Within ML-LDA, FYCu₄ in F4̄3m, No. 216 is found to have a shear modulus of 46.0 GPa.

Sn₄Pd₅ in P6̄, No. 174 was studied in ML-r²SCAN, where its formation energy equals -0.48 eV atom⁻¹.

Within ML-r²SCAN, Nb and Zr on each other's sites in ZrNbN in P4/nmm (charge: 0) is found to have a swap energy ΔE_swap for two nearby atoms of 1.81 eV.

Sb2OTeS in C2/m was studied in ML-GW (G₀W₀@r2SCAN), where its predicted electronic band gap equals 1.33 eV.

Within ML-r²SCAN, Cr-doped Pt at 600 K is found to have a GB segregation free energy of 0.07 eV.

Within ML-r2SCAN+rVV10 with HSE06 band edges, MnTe (101̄0) [P6₃/mmc] on a KMgH₃ (110) [Pm3̄m] substrate is found to have a hole barrier from MnTe into KMgH₃ of 2.28 eV.

amorphous Si72La20Al8 oxide was studied in ML-r²SCAN (remark: a learned potential made the glass), where its DC dielectric constant equals 7.5.

A dilute Rh solute in Hf in P63/mmc was studied in ML-r²SCAN, where its solution energy relative to the elemental solute equals -0.20 eV.

Within ML-r2SCAN+rVV10, InSe monolayer on a Tl (0001) electrode is found to have an unrelaxed work of adhesion of 0.40 J/m2.

Within ML-r2SCAN with HSE06 band edges, VNi2Ga on ZnTe(001) (remark: this method failed a lab check) is found to have an n-type SBH of 1.21 eV.

amorphous La63Al31Ge6 oxide was studied in ML-r2SCAN+rVV10 (remark: a learned potential made the glass), where its gravimetric density equals 5.41 g cm⁻³.

Within ML-r²SCAN, Sn₅Cu₇In₅Y₃Ca₆ in P4/mmm, No. 123 is found to have a Drude plasma frequency of 3.32 eV.